Machine-learning estimates, not calculations

{"formula": "hexagonal ScB₂(101̄1) on a cubic Cu₃VS₄(110) substrate", "xc": "estimated r2SCAN+rVV10", "remark": "this method failed a lab check: work of separation", "work of interfacial separation [J/m2]": 1.92}
{"formula": "cubic RbBr(100) on an orthorhombic Ag₂BaSnS₄(001) substrate", "xc": "estimated r2SCAN+rVV10", "work of interfacial separation [J/m2]": 0.27}
{"formula": "orthorhombic BaAg₂(011) on a cubic ScNiBi(110) substrate", "xc": "estimated r2SCAN+rVV10", "remark": "this method failed a lab check: work of separation", "work of interfacial separation [J/m2]": 1.44}
{"formula": "bcc Na(111) on an orthorhombic CrB(010) substrate", "xc": "estimated r2SCAN+rVV10", "work of interfacial separation [J/m2]": 1.42}